Sr2Sn in Pnma
functional: ML-r²SCAN+rVV10
mean linear thermal expansion at 300 K: 14.9 ppm/K

Ru4YAs2 in P4_2/mnm
functional: ML-r²SCAN
mean linear thermal expansion at 300 K: 8.6 ppm/K

Ni10La4Sb4P in Fd-3m
functional: ML-r²SCAN
mean linear thermal expansion at 300 K: 15.3 ppm/K

Rh8ScZr8Li3 in Pca2_1
functional: ML-r²SCAN
mean linear thermal expansion at 300 K: 9.0 ppm/K